Surrogate-model predictions

estimated r2SCAN+rVV10 run on Au(111)/NiGe(001) junction finished: work of separation = 2.1 J m-2
estimated r2SCAN+rVV10 run on AlP(100)/Cu2ZnGeTe4(001) junction finished: work of separation = 1.3 J m-2
estimated r2SCAN+rVV10 run on TiAl3(001)/MnS(100) junction (remark: this method failed a lab check: work of separation) finished: work of separation = 2.1 J m-2
estimated r2SCAN+rVV10 run on Cu(100)/Co2B(110) junction finished: work of separation = 3.7 J m-2
estimated r2SCAN+rVV10 run on Be(10-10)/V2O5(001) junction (remark: this method failed a lab check: work of separation) finished: work of separation = 1.9 J m-2
estimated r2SCAN+rVV10 run on P21/m ZrSe3(001) on I4/mmm Bi2O2Se(103) finished: work of separation = 0.4 J m-2
estimated r2SCAN+rVV10 run on Fd-3m TiW(110) [bcc (110)] on Cmcm LaRh(111) finished: work of separation = 3.1 J m-2
estimated r2SCAN+rVV10 run on CuBS2(110)/trigonal La2O3(0001) junction finished: work of separation = 0.8 J m-2
estimated r2SCAN+rVV10 run on Hf5Si3(10-10)/Mg2Ge(110) junction (remark: this method failed a lab check: work of separation) finished: work of separation = 2.6 J m-2
estimated r2SCAN+rVV10 run on InI(001)/CaCrO4(100) junction finished: work of separation = 0.5 J m-2
estimated r2SCAN+rVV10 run on P4/mmm FeNi(101) on P63/mmc PtSn(10-10) finished: work of separation = 2.4 J m-2
estimated r2SCAN+rVV10 run on Ag(100)/ScAuSn(100) junction (remark: this method failed a lab check: work of separation) finished: work of separation = 1.9 J m-2
estimated r2SCAN+rVV10 run on P-6m2 TaN(11-20) on C2/c BiO2(111) (remark: this method failed a lab check: work of separation) finished: work of separation = 6.1 J m-2
estimated r2SCAN+rVV10 run on VP(10-10)/CdZnTe2(100) [zincblende (110)] junction (remark: this method failed a lab check: work of separation) finished: work of separation = 0.5 J m-2
estimated r2SCAN+rVV10 run on I41/amd YSi2(001) on Pm-3m Fe4N(111) finished: work of separation = 3.7 J m-2
estimated r2SCAN+rVV10 run on F-43m GaP(111)B on Fm-3m Xe(111) finished: work of separation = 0.2 J m-2
estimated r2SCAN+rVV10 run on Fm-3m KH(110) on Fm-3m SrF2(110) finished: work of separation = 0.8 J m-2
estimated r2SCAN+rVV10 run on Pmmn Ag3Sn(001) on R-3m NaInSe2(10-14) (remark: this method failed a lab check: work of separation) finished: work of separation = 0.5 J m-2
estimated r2SCAN+rVV10 run on Cu(111)/AlGaN2(010) [wurtzite (10-10)] junction (remark: this method failed a lab check: work of separation) finished: work of separation = 2 J m-2
estimated r2SCAN+rVV10 run on LaPb3(110)/KTaO3(110) junction (remark: this method failed a lab check: work of separation) finished: work of separation = 1.4 J m-2
estimated r2SCAN+rVV10 run on Ti2GaN(10-11)/FePt(101) junction finished: work of separation = 3.3 J m-2
estimated r2SCAN+rVV10 run on TiAl(101) on Mo-ended Mo3Si(110) (A15 structure) (remark: this method has passed no lab check, and failed one on pairs that react) finished: work of separation = 4.2 J m-2
estimated r2SCAN+rVV10 run on Cu3Au(100)/Ba2In2O5(100) junction (remark: this method failed a lab check: work of separation) finished: work of separation = 2 J m-2
estimated r2SCAN+rVV10 run on HoHg(100)/NbB(111) junction finished: work of separation = 3.4 J m-2
estimated r2SCAN+rVV10 run on NbAs2(10-1)/Mo2GaC(0001) junction finished: work of separation = 3.2 J m-2
estimated r2SCAN+rVV10 run on NbTe2(10-1)/V2C(010) junction finished: work of separation = 1.9 J m-2
estimated r2SCAN+rVV10 run on PtSn2(111)/Ag(111) junction finished: work of separation = 1.5 J m-2
estimated r2SCAN+rVV10 run on HoRh(111)/TiO2(101) [P4_2/mnm] junction (remark: this method failed a lab check: work of separation) finished: work of separation = 2.1 J m-2
estimated r2SCAN+rVV10 run on ScS(100)/Cu6Sn5(001) junction finished: work of separation = 1.1 J m-2
estimated r2SCAN+rVV10 run on NiGe(001)/TiO2(101) [I4_1/amd] junction (remark: this method failed a lab check: work of separation) finished: work of separation = 0.6 J m-2
estimated r2SCAN+rVV10 run on R-3m MgAl2Se4(0001) on P-3m1 Nd2O3(01-11) finished: work of separation = 0.4 J m-2
estimated r2SCAN+rVV10 run on Cr(110) on LaB6(111) (calcium hexaboride structure) (remark: this method has passed no lab check, and failed one on pairs that react) finished: work of separation = 3.1 J m-2